Estimates, from a fitted model

For each compound: ML-estimated volume per atom [Å³/atom]; ML-estimated melting point [K]; ML-estimated enthalpy of formation from the elements [eV/atom]; ML-estimated Debye characteristic temperature [kelvins]
Sr<sub>8</sub>Ni<sub>3</sub>Te<sub>3</sub>F<sub>34</sub> | 14.48, 1073, -3.2, 320
PrNaOSe | 20.9, 1584, -2.5, 284
LaInOSe<sub>2</sub> | 22.7, 1444, -2.0, 230
EuCoPO | 15.93, 1641, -1.9, 325
SrC<sub>6</sub>ON<sub>2</sub>H<sub>6</sub>Cl<sub>2</sub> [Pc, No. 7] | 12.69, 624, -0.49, 266
SrV2Co3H2O10 | 11.38, 1309, -2.0, 439
Rb<sub>2</sub>LiNbSe<sub>4</sub> | 31.9, 1016, -1.2, 146
HfAg<sub>2</sub> | 18.25, 1557, -0.10, 249